Estimated by a model fitted to DFT

monoclinic NbAs2 (10-1)/cubic BAs (111)A junction | ML-predicted r2SCAN+rVV10 (remark: this method failed a lab check: work of separation) | separation work 1.47 J m⁻²
Fe(110) on MgF2(110) (rutile structure) | ML-predicted r2SCAN+rVV10 (remark: this method failed a lab check: a work of adhesion's change between two substrates) | ideal work of separation (W_sep) 0.98 J m⁻²